Task: estimate the ML-r2SCAN result for In$_{0.69}$Sn$_{0.23}$Ge$_{0.08}$O$_{1.655}$ glass (remark: a learned potential made the glass).
Answer: dielectric constant κ (static) 15.4

Q: What does ML-r2SCAN give for the dilute limit of Ge doping in face-centered cubic Zn?
A: The solution enthalpy referenced to the pure solute element is 0.67 eV.

Q: What does ML-r2SCAN give for Al$_{0.41}$La$_{0.3}$Y$_{0.29}$O$_{1.5}$ glass (remark: a learned potential made the glass)?
A: The predicted bandgap with tail states is 4.11 eV.

Task: estimate the ML-HSE06 result for Sr2Hf7O16 (R-3).
Answer: ε(0) 17.4